# Values estimated by a neural network for materials that may not exist (not simulated directly)

[ML-r2SCAN] LaNb2Si2 in I4/mmm: ε″ (interband, 5 eV) = 8.8
[ML-r²SCAN+rVV10 shifted to the HSE06 gap] As4Cl8N4 in P42/n: E_onset (direct absorption, α = 1/μm) = 4.62 eV